Estimates, from a fitted model

# ML-estimated Debye temperature θ_D [K]
Ga2Sb = 215
BaIn5As3 = 192
SrGd2Si3O10 = 448
Ag0.96Ni0.04 = 232
DyCuGe = 336
K4CSN2O2 = 251
Sb3Ru3O11 = 516
SbO2.1Cl0.9 = 288